formula, method, remark, effective work function (EWF) [eV]
AlSr on amorphous ZrO2 with 7 O/nm² between them, ML-r²SCAN, a learned potential made the glass; this method failed a lab check, 3.5
crystalline Ta3Ru on amorphous Al2O3 with 2 O/nm² between them, ML-r²SCAN, a learned potential made the glass; this method failed a lab check, 4.1
TaTc/ZrO₂ gate stack, ML-r²SCAN, a learned potential made the glass; this method failed a lab check, 4.0
crystalline Zr3Sn on amorphous ZrO2, ML-r²SCAN, a learned potential made the glass; this method failed a lab check, 3.6